crystal  space group  method  average interband contribution to Im(ε) in the 800–2500 nm range
IrRh2V  I-4m2, No. 119  ML-r2SCAN meta-GGA  65